Calculated results with some random noise added

- fluorite CaF2, Na_Ca-V_Ca complex: approximate HSE06 (remark: the host may rearrange around Na_Ca–v_Ca(0); the host may rearrange around Na_Ca–v_Ca(-1)) 0/-1 level below the conduction band minimum 8.19 eV
- SiGe, ordered as zinc blende (the real alloy is random), nearest-neighbour configuration of the V_Ge defect and B on the Ge sublattice: approximate HSE06 (remark: B_Ge–v_Ge(+1) can rearrange into a lower defect; B_Ge–v_Ge(0) can rearrange into a lower defect; at or just beyond a band edge in HSE06) transition level below conduction band (+1/0) 1.42 eV
- zircon-type HfSiO4, P_Si-P_Si complex: approximate HSE06 (remark: some electrons of P_Si–P_Si(-4) may be the host's own; P_Si–P_Si(-4) may not be converged) transition level below conduction band (-2/-4) 0.84 eV
- monoclinic HfO2, C_O-Li_i pair: approximate HSE06 charge transition level (+1/0) below the conduction band minimum 3.19 eV